Machine-learning estimates, not calculations

TbZn(111) (Pm-3m)/TiTc(100) (Pm-3m) interface / ML-predicted r2SCAN+rVV10 / ideal work of separation 3.8 J/m2
ruthenium dioxide (100) (P4_2/mnm)/beryllium silicon nitride (010) (Pna2_1) interface / ML-predicted r2SCAN+rVV10 (remark: this method failed a lab check: work of separation) / ideal work of separation 2 J/m2
yttrium disilicide (001) (I4_1/amd)/hafnium oxide (111) (P2_1/c) interface / ML-predicted r2SCAN+rVV10 (remark: this method failed a lab check: work of separation) / ideal work of separation 0.9 J/m2
lanthanum(111)/S-ended Ti2SC(0001) interface / ML-predicted r2SCAN+rVV10 (remark: this method has passed no lab check, and failed one on pairs that react) / ideal work of separation 2.9 J/m2
CsCuO(100) (Cmcm)/silica(001) (I-42d) interface / ML-predicted r2SCAN+rVV10 / ideal work of separation 2.4 J/m2
TiW(100) (Fd-3m) [bcc (100)]/indium antimonide (100) (F-43m) interface / ML-predicted r2SCAN+rVV10 (remark: this method failed a lab check: work of separation) / ideal work of separation 2.9 J/m2
palladium(110) (Fm-3m)/zinc fluoride (101) (P4_2/mnm) interface / ML-predicted r2SCAN+rVV10 (remark: this method failed a lab check: work of separation) / ideal work of separation 0.9 J/m2
magnesium antimonate (001) (P4_2/mnm)/calcium molybdate (101) (I4_1/a) interface / ML-predicted r2SCAN+rVV10 / ideal work of separation 1.4 J/m2
lanthanum aluminate (11-20) (R-3c)/zirconia(001) (P4_2/nmc) interface / ML-predicted r2SCAN+rVV10 / ideal work of separation 1.6 J/m2
ZrW2(100) (Fd-3m)/rubidium sulfide (110) (Fm-3m) interface / ML-predicted r2SCAN+rVV10 (remark: this method failed a lab check: work of separation) / ideal work of separation 1.5 J/m2
rubidium hexachloroplumbate (110) (Fm-3m)/lithium iodide (110) (Fm-3m) interface / ML-predicted r2SCAN+rVV10 / ideal work of separation 0.2 J/m2
Ni3Sn4(20-1) (C2/m)/Ag2BaSnSe4(010) (I222) interface / ML-predicted r2SCAN+rVV10 (remark: this method failed a lab check: work of separation) / ideal work of separation 0.9 J/m2